Estimates, from a fitted model

Columns: ML-estimated Debye temperature [kelvins]; ML-estimated bulk modulus K [GPa]; ML-estimated heat conductivity [W/m·K]
yttrium zirconate | 582 167 2.21
Zr₂MnC | 393 140 12.4
BiGaPt₂Zr₂ | 286 142 5.2
Ba₂YRhO₆ | 419 138 2.80
La₅AgSn₃ | 180 51 0.96
NaSi₀.₅Al₄.₅ (space group P4̄2₁m) | 406 57 11.2
Pd₂MgIn | 243 117 74
Ca₂GaTe₄ | 172 29.7 0.86